Estimates, from a fitted model

For each compound: ML-estimated bulk modulus [GPa]; ML-estimated total thermal conductivity [W/(m K)]; ML-estimated formation enthalpy per atom [eV/at.]
orthorhombic SbCSN [No. 62] = 17.1 2.20 0.26
Te6I2O11 = 36.8 1.72 -1.00
Fe$_{4}$Cl = 95 14.3 -0.24
Cd(CO)$_{2}$ = 61 2.99 -0.76
KSi$_{13}$ = 82 15.7 -0.04
Sr(HO)$_{2}$ = 31.8 8.1 -2.01
Ag$_{4}$F$_{10}$Zn$_{3}$ = 79 1.61 -1.93
SrCaB$_{2}$ = 48.0 7.6 -0.26